According to ML-r2SCAN+U and HSE06, RaTi₃(BO₃)₄ [C2] has an electronic permittivity of 3.78. According to ML-r²SCAN, Sr₃Al₄O₉ [P1̄] has an electronic permittivity of 2.78. At the ML-r²SCAN level, Cs₃TaS₄ [I4̄3m] shows an electronic permittivity by r2SCAN of 3.33. According to ML-HSE, Sr2(Rb2PO3)2(C2O4) [R32] has an electronic permittivity of 2.46. According to ML-r²SCAN, Rb₆Na₆Mg₅Cl₂₂ [Fm3̄m] has an electronic permittivity by r2SCAN of 2.47. According to ML-r²SCAN, calcium tetraborate [Pnma] has an electronic permittivity by r2SCAN of 3.01. At the ML-HSE level, La₂CuCaO₆ [P2₁] shows an electronic permittivity of 5.43. According to ML-HSE, Ca₃Si₄P₆ [P2₁/m] has an electronic permittivity of 8.5. According to ML-PBE0, RaSrDy₄O₈ [Pmc2₁] has an electronic permittivity of 3.77. At the ML-r²SCAN level, Ba₆La₂Co₄O₁₅ [P2/c] shows an electronic permittivity by r2SCAN of 4.75. At the ML-r²SCAN level, RbNaPtP₂ [Cmcm] shows an electronic permittivity of 9.1. According to ML-HSE, C₂S₃ [Pbcn] has an electronic permittivity of 4.48. At the ML-r²SCAN level, Zn2Sc2O5 [Pnnm] shows an electronic permittivity by r2SCAN of 4.13. At the ML-r2SCAN and r2SCAN+rVV10 level, C₆O₂N₄F₆ [P1̄] shows an electronic permittivity of 2.49. At the ML-r²SCAN level, Mg₂NpN₃ [C2/c] shows an electronic permittivity of 7.97. At the ML-r2SCAN+U and HSE06 level, Li₂VO₃ [C2/m] shows an electronic permittivity of 4.39. According to ML-r²SCAN, CsMgAlF6 [Imma] has an electronic permittivity by r2SCAN of 2.03. At the ML-HSE level, CsK₂MgF₅ [Immm] shows an electronic permittivity of 2.02. At the ML-HSE level, Ca₂YMoO₆ [I4/mcm] shows an electronic permittivity of 4.30. According to ML-HSE, Ca3Te2Se [Cc] has an electronic permittivity of 3.95. According to ML-r²SCAN, Ba₂V₃GeO₇ [P2₁] has an electronic permittivity by r2SCAN of 5.76. At the ML-r²SCAN level, La₄Y₄Te₅SeN₄ [P1] shows an electronic permittivity of 8.0. According to ML-HSE, BaLaBiTeO6 [Pbcn] has an electronic permittivity of 4.42. At the ML-r²SCAN level, BeCdGe₂P₄ [I4̄] shows an electronic permittivity of 10.4. According to ML-HSE, BeAs₂N₄ [R3̄] has an electronic permittivity of 4.66. At the ML-HSE level, tin(IV) fluoride [I4₁/a] shows an electronic permittivity of 2.38. At the ML-HSE level, KYCu₂B₂Se₆ [P3̄] shows an electronic permittivity of 5.00. According to ML-r²SCAN, Al₃SnCl₆F₃ [Pna2₁] has an electronic permittivity of 2.73. At the ML-r²SCAN level, GdLuCd₂HgS₆ [P2₁/m] shows an electronic permittivity by r2SCAN of 6.46. According to ML-r2SCAN and HSE06, K₃Sm(PO₄)₂ [P2₁/m] has an electronic permittivity of 2.63. At the ML-r2SCANh level, K2CdGeTeSeS2 [Cc] shows an electronic permittivity of 4.58. According to ML-HSE, Rb₂Sr(TeO₃)₂ [R3̄m] has an electronic permittivity of 2.87.